Output of a DFT surrogate for known or invented materials (not calculations):

| crystal | space group | system | method | Wigner coherence term as a percentage of total κL |
|---|---|---|---|---|
| ScYCO | P63mc | at 300 K | ML-r2SCAN meta-GGA | 1.3 |
| Cs3IO | Pm-3m | evaluated at temperature T = 300 K | ML-r²SCAN+rVV10 | 17.5 |
| SbMgS2Cl | Pnma | at 300 K | ML-r2SCAN meta-GGA | 15.7 |
| Al2Ga5In3Mg5S20 | Cm | evaluated at temperature T = 300 K | ML-r2SCAN meta-GGA | 6.5 |
| Al2MgSSe3 | P1 | evaluated at temperature T = 300 K | ML-r²SCAN+rVV10 | 0.7 |
| AsAuK2Sn2 | R3 | evaluated at temperature T = 300 K | ML-r²SCAN+rVV10 | 14.1 |
| As2Ni2O8Sr | R-3 | evaluated at temperature T = 300 K | ML-r²SCAN+U | 30.2 |
| Ba9Bi2Ca9P2Te12 | P21/c | evaluated at temperature T = 300 K | ML-r²SCAN+rVV10 | 12.0 |
| barium strontium cerium sulfide (BaSrCeS4) | R3 | evaluated at temperature T = 300 K | ML-r2SCAN meta-GGA | 8.8 |
| nickel chloride (NiCl2) | P-3m1 | evaluated at temperature T = 300 K | ML-r²SCAN+U+rVV10 | 0.6 |
| sodium lithium niobium selenide (NaLiNb2Se4) | P-3m1 | evaluated at temperature T = 300 K | ML-r2SCAN meta-GGA | 2.0 |
| B4Fr2GeO9 | C2 | evaluated at temperature T = 300 K | ML-r2SCAN meta-GGA | 22.2 |
| CCl13Gd2Si3 | Amm2 | evaluated at temperature T = 300 K | ML-r²SCAN+rVV10 | 24.2 |
| FGaO4W | C2/c | evaluated at temperature T = 300 K | ML-r²SCAN+U | 7.1 |
| Ba3Ge6N4O9 | P3 | evaluated at temperature T = 300 K | ML-r2SCAN meta-GGA | 20.7 |
| Co2FeO24P6V3 | P1 | evaluated at temperature T = 300 K | ML-r²SCAN+U | 23.4 |
| Sb2CoTiO6 | P21/c | at 300 K | ML-r²SCAN+U | 30.2 |
| cesium palladium oxide (Cs2Pd3O4) | Immm | evaluated at temperature T = 300 K | ML-r2SCAN meta-GGA | 2.8 |
| Ba6Li3O19Rb3Sr2 | P21/c | evaluated at temperature T = 300 K | ML-r2SCAN meta-GGA | 35.3 |
| PdVF6 | P-1 | at 300 K | ML-r²SCAN+U | 5.7 |
| lanthanum manganese aluminum sulfide (La3MnAlS7) | P63 | evaluated at temperature T = 300 K | ML-r2SCAN meta-GGA | 12.9 |
| Sr2Zn2AsPO | Cm | at 300 K | ML-r2SCAN meta-GGA | 4.4 |
| CaVO2(SbO4) | P21/c | at 300 K | ML-r2SCAN meta-GGA | 19.2 |
| Sm2O3 | P-3m1 | at 300 K | ML-r2SCAN meta-GGA | 5.2 |